Within ML-HSE06, triclinic ReS8Sb15Se16 (P1) is found to have an estimated band gap of 0.97 eV.

monoclinic CN5SbTi11Zr (C2/m) was studied in ML-r²SCAN, where its resistivity at 300 K equals 78 μΩ cm.

Within ML-r2SCAN+U, Ba3MnNb2O9 (P-3m1) (at 300 K) is found to have an isotopically pure lattice thermal conductivity of 3.7 W/(m K).

Within ML-r²SCAN, Lu5Zn3Ni5Pt5 (I4mm) is found to have a resistivity at 300 K of 21.5 μΩ cm.